Task: estimate the ML-r2SCAN result for the (201̄) face of monoclinic Co₅Cu₂ [C2/m, no. 12].
Answer: vacuum work function 4.69 eV